Rough figures, taken from calculations and perturbed at random

Crystal, Symmetry, Case, Theory, Remark, Result
ZnO, P63mc, "N migration by the interstitial mechanism, wurtzite, charge +1, unpaired electrons: 2", approximate HSE, -, migration barrier in all three dimensions 3.09 eV
rutile TiO2, -, "sodium interstitial migration, +1 charge state", approximate r²SCAN, -, barrier to migration in the [0 0 1] direction 0.17 eV
ZnTe, -, "tellurium-vacancy-assisted migration of tellurium-site arsenic, +1 charge state", approximate r²SCAN, -, migration barrier in all three dimensions 2.07 eV
MgO, Fm-3m, "Zn migration by the interstitial mechanism, rock-salt, charge +2", approximate r²SCAN, -, migration barrier in all three dimensions 1.13 eV
α-quartz GeO2, -, "copper interstitial migration, +1 charge state", approximate HSE, -, barrier to migration in the [0 0 1] direction 0.22 eV
AlAs, -, "tungsten interstitial migration, neutral", approximate r²SCAN, "At the highest saddle the closed shell isn't the lowest electronic state; If the spin changes on the way, to 2 unpaired electrons, the barrier in r2SCAN could be as low as 2.65 eV", migration barrier in all three dimensions 2.77 eV
BN, F-43m, "C migration by the interstitial mechanism, zinc-blende, charge +2", approximate r²SCAN, -, migration barrier in all three dimensions 1.14 eV
Ge, -, "germanium-vacancy-assisted migration of germanium-site antimony, -2 charge state, unpaired electrons: 1", approximate r²SCAN, "At the lowest form or the saddle a carrier is only weakly bound, and spreads over much of the supercell; The program warned of excitonic_instability at the lowest form or on the highest hop, so an electronic state may not be the lowest", migration barrier in all three dimensions 1.06 eV
Ga2O3, C2/m, "S migration by the interstitial mechanism, β-phase, charge 0", approximate r²SCAN, -, barrier to migration in the [0 1 0] direction 0.12 eV
Ag, -, silver-vacancy-assisted migration of silver-site indium, approximate r²SCAN, -, migration barrier in all three dimensions 0.67 eV
Y3Al5O12, Ia-3d, "P migration by the interstitial mechanism, garnet, charge +5", approximate HSE, -, migration barrier in all three dimensions 2.62 eV
LaAlO3, R-3c, "Ta migration by the interstitial mechanism, rhombohedral, charge +2, unpaired electrons: 1", approximate r²SCAN, -, migration barrier in all three dimensions 1.34 eV
SnO2, P42/mnm, "La migration by the interstitial mechanism, rutile, charge +3", approximate r²SCAN, "The lowest form's or the saddle's largest moves, in the smaller cell and then in HSE06, add up to over 0.8 Å, so HSE06's value is less sure", migration barrier in all three dimensions 2.32 eV
WS2, P63/mmc, "Be migration by the interstitial mechanism, bulk 2H, charge +2", approximate r²SCAN, -, migration energy for two-dimensional diffusion in the (0 0 1) plane 0.67 eV
GaSb, -, "beryllium interstitial migration, +2 charge state", approximate HSE, "r2SCAN's barrier changed by +0.40 eV from the smaller supercell to the larger, so it may not be converged in the cell's size", migration barrier in all three dimensions 0.33 eV
θ-Al2O3, -, "oxygen-vacancy-assisted migration of oxygen-site chlorine, +3 charge state", approximate r²SCAN, -, barrier to migration in the [0 1 0] direction 2.37 eV
ZnSe, -, "boron interstitial migration, +1 charge state", approximate r²SCAN, -, migration barrier in all three dimensions 0.84 eV
polar orthorhombic HfO2, -, "silicon interstitial migration, neutral", approximate r²SCAN, -, barrier to migration in the [0 0 1] direction 1.16 eV
Ru, -, oxygen interstitial migration, approximate r²SCAN, -, barrier to migration in the [0 0 1] direction 0.61 eV
bulk 2H-WSe2, -, "tantalum interstitial migration, neutral, unpaired electrons: 5", approximate r²SCAN, "If the spin changes on the way, to 1 unpaired electrons, the barrier in r2SCAN could be as low as 1.43 eV; If the spin changes on the way, to 3 unpaired electrons, the barrier in r2SCAN in the smaller cell could be as low as 1.36 eV", migration energy for two-dimensional diffusion in the (0 0 1) plane 1.65 eV